Crystal  Space group  Method  Result
Pt3Te4 (0001) surface  R-3m, #166  ML-r²SCAN  r²SCAN adsorption energy of O 2.0 eV
Hf2PdB2 (20-1) surface  C2/m, #12  an ML model of the study of adsorption in HSE06+D4 (starting from r2SCAN's structures)  ΔE_S* (HSE06+D4) -3.2 eV
CrCoP (210) surface  Pnma, #62  ML-r²SCAN  r²SCAN adsorption energy of O -0.5 eV
Ho2W2C3 (001) surface  C2/m, #12  ML-r²SCAN  r²SCAN adsorption energy of O -2.5 eV
Ca12SmTa2C10 (001) surface  P21/c, #14  an ML model of the study of adsorption in HSE06+D4 (starting from r2SCAN's structures)  ΔE_N* (HSE06+D4) -1.2 eV
Na2MgBr4 (201) surface  Cmmm, #65  an ML model of the study of adsorption in HSE06+D4 (starting from r2SCAN+rVV10's structures)  adsorption energy E_ads of CO calculated using HSE06 with the D4 dispersion correction -0.3 eV
BaAu11As (10-10) surface  P63/mmc, #194  ML-RPBE  adsorption energy of COOH calculated with the RPBE functional -0.3 eV
LaPtAs (11-21) surface  P-62m, #189  ML-RPBE  adsorption energy of OH calculated with the RPBE functional -1.3 eV